Estimates, from a fitted model

For each compound: ML-estimated band-gap energy [electronvolts]; ML-estimated Young modulus [GPa]; ML-estimated temperature of fusion [K]; ML-estimated Vickers hardness H_V [GPa]
Bi3Cl0.92Br0.08O4 (C2/c) is 2.87 55 1100 1.80
Bi0.85S0.27Sb1.15Se2.73 is 0.92 39.1 880 0.82
CoNi3O4 is 3.45 215 2000 6.2
Cs2TbAgCl6 (Fm-3m) is 5.00 28.2 970 0.86
LaMnSbPb2O8 is 1.85 146 1600 5.2
ZrSeO5 is 4.66 95 1300 4.77
Ge0.05Te2Si0.95 (P63/mmc) is 1.24 25.6 820 1.82
KInS6 (P21/c) is 2.39 27.6 730 1.16